Estimates, from a fitted model

Table. ML-estimated θ_D [K].
PPt2 is 204
titanium nickel oxide (TiNiO) is 493
TlSiBiS4 is 181
MnGeCu2 is 261
intermetallic Yb6Al43Ag4 is 365
intermetallic Ba0.7Sr0.3Pb3 is 129
monoclinic CsZnP2H3CO10 (space group P21/c) is 324
CsMn2NaSi4O12 is 467
chromium sulfide (Cr17S15) is 367
intermetallic YbTlNi4 is 258
intermetallic Re0.48Mo0.52 is 379
scandium cobalt nickel selenide (Sc2Co0.0255Ni0.8245Se4) is 275
intermetallic Li0.98Ca0.02Ga2Rh is 317
LuIr2B2C is 296
CeFe2P2 is 406
Ge16As6Rh7 is 332
intermetallic Ir0.95Au0.05 is 374
Ag2Te3O is 144
Nb5Ge2Mg is 368
Ti2.97Zr0.03Sb (space group Pm-3n) is 262
intermetallic Nd0.65Y0.35 is 178
intermetallic Zn3GaPt6 is 278
intermetallic Rb0.95Na0.05 is 59.6
barium strontium manganese phosphide (Ba0.95Sr0.05Mn2P2) is 332
EuGa3Rh2 (space group Cmcm) is 266
GdTaPdO6 (space group Pnma) is 401
Li2SiNi is 464
LaTi13 is 335
cubic Mn3Cu0.94Ge0.06N0.9 (space group Pm-3m) is 441
GaSb0.89P0.11 is 282
Al9B3Y is 542
hexagonal TmSi2Ru3 (space group P6/mmm) is 399